Estimated by a model fitted to DFT

cubic LaRh2(110) grown on orthorhombic SRO(010) | ML-estimated r2SCAN+rVV10 | work of separation: 3.29 J/m²
cubic cobalt disilicide (111) grown on trigonal tantalum hemicarbide (01-11) | ML-estimated r2SCAN+rVV10 | work of separation: 3.36 J/m²
hexagonal scandium diboride (0001) grown on tetragonal tin dioxide (101) | ML-estimated r2SCAN+rVV10 (remark: this method failed a lab check: work of separation) | work of separation: 5.8 J/m²
hexagonal magnesium(10-10) grown on hexagonal zinc oxide (10-10) | ML-estimated r2SCAN+rVV10 (remark: this method failed a lab check: work of separation) | work of separation: 2.04 J/m²
cubic ScPt3(100) grown on trigonal hafnium ditelluride (0001) | ML-estimated r2SCAN+rVV10 | work of separation: 1.42 J/m²
zirconium(0001) on a molybdenum trioxide (100) substrate | ML-estimated r2SCAN+rVV10 (remark: this method failed a lab check: a work of adhesion's change between two substrates) | work of separation: 4.87 J/m²
tetragonal NbGa3(101) grown on trigonal titanium ditelluride (0001) | ML-estimated r2SCAN+rVV10 | work of separation: 0.98 J/m²
tantalum nitride (10-11) (P-6m2) grown on rhombohedral KLaO2(10-14) | ML-estimated r2SCAN+rVV10 (remark: this method failed a lab check: work of separation) | work of separation: 1.88 J/m²
rhombohedral Zr3O(0001) grown on cubic BaNbO3(111) | ML-estimated r2SCAN+rVV10 | work of separation: 2.72 J/m²
tetragonal ruthenium dioxide (101) grown on cubic scandium arsenide (100) | ML-estimated r2SCAN+rVV10 | work of separation: 1.73 J/m²
tetragonal CuAu(001) grown on orthorhombic Te2SO7(010) | ML-estimated r2SCAN+rVV10 (remark: this method failed a lab check: work of separation) | work of separation: 0.55 J/m²
tetragonal iridium oxide (100) grown on cubic NdHg(110) | ML-estimated r2SCAN+rVV10 | work of separation: 4.32 J/m²